Approximate values from a learned model for possibly hypothetical materials (not first-principles results).

LiAl3As2Se2 (P-4m2); ML-r2SCAN shifted to the HSE06 gap; refractive index n in the crystallographic c direction at λ = 589 nm 2.67